Properties predicted by machine learning for real and hypothetical materials.

According to ML-r2SCAN+rVV10, amorphous Ga46Nb30Sn18Zn6 oxide (remark: a learned potential made the glass) has a density ρ of 5.25 g/cm^3.

At the ML-r2SCAN level, amorphous WMoB (atomic ratio W:Mo:B = 71:21:8) (remark: a learned potential made the glass) shows a density ρ of 16.11 g/cm^3.

At the ML-r2SCAN+rVV10 level, amorphous Ga–Ti–O (25.1 at.% Ga, 12.4 at.% Ti and 62.5 at.% O) (remark: a learned potential made the glass) shows a density ρ of 4.70 g/cm^3.

According to ML-r2SCAN, amorphous FeCoB (atomic ratio Fe:Co:B = 35:26:39) (remark: a learned potential made the glass) has a density ρ of 7.28 g/cm^3.

At the ML-r2SCAN+rVV10 level, amorphous Ta–Si–Hf–O (18.5 at.% Ta, 8.8 at.% Si, 3 at.% Hf and 69.7 at.% O) (remark: a learned potential made the glass) shows a density ρ of 6.12 g/cm^3.

At the ML-r2SCAN+rVV10 level, amorphous Si7S41Te52 (remark: a learned potential made the glass) shows a density ρ of 4.30 g/cm^3.

At the ML-r2SCAN+rVV10 level, amorphous Si76Mg17Y7 oxide (remark: a learned potential made the glass) shows a density ρ of 2.62 g/cm^3.

At the ML-r2SCAN level, amorphous Zr43La22Au27Pd8 (remark: a learned potential made the glass) shows a density ρ of 9.19 g/cm^3.

According to ML-r2SCAN+rVV10, amorphous Sn70In23Ga7 oxide (remark: a learned potential made the glass) has a density ρ of 6.60 g/cm^3.

At the ML-r2SCAN+rVV10 level, amorphous AsSbTeSe (atomic ratio As:Sb:Te:Se = 42:14:37:7) (remark: a learned potential made the glass) shows a density ρ of 5.40 g/cm^3.

According to ML-r2SCAN+rVV10, amorphous Si75Zr17Ni8 oxide (remark: a learned potential made the glass) has a density ρ of 2.80 g/cm^3.

At the ML-r2SCAN+rVV10 level, amorphous Hf–Si–O–N (31.5 at.% Hf, 6.9 at.% Si, 30.8 at.% O and 30.8 at.% N) (remark: a learned potential made the glass) shows a density ρ of 8.97 g/cm^3.

According to ML-r2SCAN+rVV10, amorphous La–Nb–Ti–O (17.3 at.% La, 9.7 at.% Nb, 7.6 at.% Ti and 65.4 at.% O) (remark: a learned potential made the glass) has a density ρ of 5.43 g/cm^3.

According to ML-r2SCAN+rVV10, amorphous Ta–Y–Hf–O (18.3 at.% Ta, 7.9 at.% Y, 5.4 at.% Hf and 68.4 at.% O) (remark: a learned potential made the glass) has a density ρ of 7.62 g/cm^3.

According to ML-r2SCAN+rVV10, amorphous Ta–La–Si–O (19.1 at.% Ta, 9.9 at.% La, 2.9 at.% Si and 68.2 at.% O) (remark: a learned potential made the glass) has a density ρ of 6.98 g/cm^3.

According to ML-r2SCAN+rVV10, amorphous Te–In–O (22.4 at.% Te, 13.1 at.% In and 64.5 at.% O) (remark: a learned potential made the glass) has a density ρ of 5.84 g/cm^3.